Surrogate-model predictions for materials that may not exist

With ML-r2SCAN+rVV10, we obtain for K2BaY2MgCl12 (P-1) an electron effective mass m* of 5.2 m0. Calculations on Li9Sc3Rh4Au2S18 (C2/m) with ML-r2SCAN yield an electron effective mass m* of 0.95 m0. With ML-r2SCAN, we obtain for CuAuSeS3 (P21/m) an electron effective mass m* of 0.52 m0. Calculations on Li4MnNi2As2O9F3 (Cc) with ML-r2SCAN+U yield an electron effective mass m* of 5.3 m0.